# A fitted model's guesses for materials that may not exist (not first-principles results)

formula  symmetry  system  theory  result
In2AsSe  P4/mmm  (210) surface  ML-RPBE  RPBE adsorption energy of H 0.23 eV
YPd12Cu21Zn2  No. 148  (0001)-oriented surface  ML-RPBE  RPBE adsorption energy of OH -0.41 eV
La3Co20Ge6  No. 225  (111)-oriented surface  ML-DFT-r2SCAN  E_ads(O) from r2SCAN -1.54 eV
InGaAs2  No. 115  (112)-oriented surface  an ML model of the study of adsorption in HSE06 (starting from r²SCAN's structures)  CO adsorption energy (HSE06) -0.28 eV
Nd3Ni2In7  Cmmm  (151) surface  ML-DFT-r2SCAN  E_ads(O) from r2SCAN -1.77 eV
Mg2ScIn3  No. 123  (001)-oriented surface  ML-DFT-r2SCAN  energy of adsorption of CH3 (r²SCAN meta-GGA) 0.30 eV
Sc6Mg6ReAu11Sn12  No. 6  (100)-oriented surface  an ML model of the study of adsorption in HSE06 (starting from r²SCAN's structures)  OH adsorption energy (HSE06) -1.23 eV
Ca3Al4Zn6Ru3Rh2  R-3m  (10-11) surface  an ML model of the study of adsorption in HSE06+D4 (starting from r²SCAN's structures)  hydrogen adsorption energy E_ads at the HSE06-D4 level -0.84 eV
BaYPd4Ge2Si2  P3m1  (11-20) surface  ML-RPBE  RPBE adsorption energy of H -0.23 eV
Cu8C  Fm-3m  (100) surface  ML-RPBE  RPBE adsorption energy of OH -0.13 eV
Be4TeSe3  No. 25  (010)-oriented surface  an ML model of the study of adsorption in HSE06+D4 (starting from r²SCAN+rVV10's structures)  ΔE_ads(CO) at the HSE06-D4 level -0.84 eV
NiAgZn2  No. 123  (111)-oriented surface  ML-DFT-r2SCAN  energy of adsorption of H2O (r²SCAN meta-GGA) -0.32 eV
Cu2MoO3  No. 187  (10-10)-oriented surface  ML-DFT-r2SCAN  E_ads(H) from r2SCAN -0.47 eV
Nb3Fe4Ni2  No. 191  (21-31)-oriented surface  ML-DFT-r2SCAN  energy of adsorption of CH3 (r²SCAN meta-GGA) -0.24 eV
CaTi(PO4)2  P-3m1  (01-11) surface  an ML model of the study of adsorption in HSE06+D4 (starting from r²SCAN's structures)  hydrogen adsorption energy E_ads at the HSE06-D4 level -0.35 eV
MgSiTi2  No. 164  (0001)-oriented surface  ML-RPBE  RPBE adsorption energy of O -1.57 eV
HfNi2Cu5  No. 139  (112)-oriented surface  ML-DFT-r2SCAN  E_ads(F) from r2SCAN -1.91 eV
KNb3O8  No. 62  (001)-oriented surface  an ML model of the study of adsorption in HSE06+D4 (starting from r²SCAN's structures)  ΔE_ads(OH) at the HSE06-D4 level 2.39 eV
AgSb2As  No. 99  (102)-oriented surface  an ML model of the study of adsorption in HSE06+D4 (starting from r²SCAN's structures)  nitrogen adsorption energy E_ads at the HSE06-D4 level 1.32 eV
AlTi3O8  No. 10  (10-1)-oriented surface  ML-RPBE  RPBE adsorption energy of OOH 4.26 eV
Nb3Cr8O  No. 160  (0001)-oriented surface  ML-RPBE  RPBE adsorption energy of H -0.84 eV
Ca2ZrO3  No. 12  (13-1)-oriented surface  ML-DFT-r2SCAN  energy of adsorption of H2O (r²SCAN meta-GGA) -1.09 eV
VPd3  No. 59  (001)-oriented surface  ML-DFT-r2SCAN  E_ads(H) from r2SCAN -0.53 eV
VMoAlN  P-3m1  (10-10) surface  ML-RPBE  RPBE adsorption energy of N -1.13 eV